Machine-learning estimates, not calculations

Fm-3m NiSi2(111) on Cmcm BaCu4S3(010) was studied in ML-estimated r2SCAN+rVV10 (remark: this method failed a lab check: work of separation), where its ideal work of separation equals 0.6 J m⁻². Within ML-estimated r2SCAN+rVV10, BaNbO3 (100)/trigonal La2O3 (0001) (remark: this method failed a lab check: work of separation) is found to have an ideal work of separation of 1.3 J m⁻². Within ML-estimated r2SCAN+rVV10, LaNi2 (110)/Mo2C (010) is found to have an ideal work of separation of 3.7 J m⁻². CuAu (101) on Nb2C (01−12) was studied in ML-estimated r2SCAN+rVV10 (remark: this method has passed no lab check, and failed one on pairs that react), where its ideal work of separation equals 3.1 J m⁻². Co2MnSn (100)/LaOBr (001) was studied in ML-estimated r2SCAN+rVV10 (remark: this method failed a lab check: work of separation), where its ideal work of separation equals 0.7 J m⁻². Within ML-estimated r2SCAN+rVV10, Ag (001) on NbB (010) (remark: this method has passed no lab check, and failed one on pairs that react) is found to have an ideal work of separation of 2.8 J m⁻². Within ML-estimated r2SCAN+rVV10, body-centered cubic W (100)/Pd (100) is found to have an ideal work of separation of 5.4 J m⁻². MoGe2 (100)/hexagonal CdSe (10-10) was studied in ML-estimated r2SCAN+rVV10 (remark: this method failed a lab check: work of separation), where its ideal work of separation equals 1.3 J m⁻². Within ML-estimated r2SCAN+rVV10, BaNiF6 (11-20)/RbLuSe2 (0001) is found to have an ideal work of separation of 0.7 J m⁻². Within ML-estimated r2SCAN+rVV10, VB2 (10-12)/Th (110) is found to have an ideal work of separation of 3.5 J m⁻². Within ML-estimated r2SCAN+rVV10, BaS3 (100)/Sr4As2O (001) is found to have an ideal work of separation of 0.9 J m⁻². Pnma PrScO3(101) on Pnma Sb2S3(100) was studied in ML-estimated r2SCAN+rVV10, where its ideal work of separation equals 0.7 J m⁻². YCo5 (10-10)/MoSi2 (101) was studied in ML-estimated r2SCAN+rVV10, where its ideal work of separation equals 4.6 J m⁻². Within ML-estimated r2SCAN+rVV10, SrTl (110)/ThRh3 (111) is found to have an ideal work of separation of 2.2 J m⁻². Co2FeAl (110)/monoclinic Al2O3 (100) was studied in ML-estimated r2SCAN+rVV10 (remark: this method failed a lab check: work of separation), where its ideal work of separation equals 0.6 J m⁻². CsF (100)/CaHBr (001) was studied in ML-estimated r2SCAN+rVV10, where its ideal work of separation equals 0.1 J m⁻². Within ML-estimated r2SCAN+rVV10, Hf3Si2 (100)/Ge (111) (remark: this method failed a lab check: work of separation) is found to have an ideal work of separation of 2.8 J m⁻². Within ML-estimated r2SCAN+rVV10, Fd-3m LaRh2(110) on P42/n Zr3Si(110) is found to have an ideal work of separation of 4.3 J m⁻². I4/mcm SrS2(001) on P4/nmm NaMgAs(001) was studied in ML-estimated r2SCAN+rVV10, where its ideal work of separation equals 0.4 J m⁻². Within ML-estimated r2SCAN+rVV10, Co2MnSi (110)/TbMg (100) is found to have an ideal work of separation of 3.1 J m⁻². ScSi (010)/SrRuO3 (100) was studied in ML-estimated r2SCAN+rVV10, where its ideal work of separation equals 2.8 J m⁻². Zr3Te (110)/Al (110) was studied in ML-estimated r2SCAN+rVV10, where its ideal work of separation equals 3.9 J m⁻². Within ML-estimated r2SCAN+rVV10, Pb (111) on PbWO4 (101) (remark: this method failed a lab check: a work of adhesion's change between two substrates) is found to have an ideal work of separation of 0.4 J m⁻². Within ML-estimated r2SCAN+rVV10, Al(001) on ZrO2(001) (baddeleyite structure) (remark: this method failed a lab check: a work of adhesion's change between two substrates) is found to have an ideal work of separation of 1.3 J m⁻².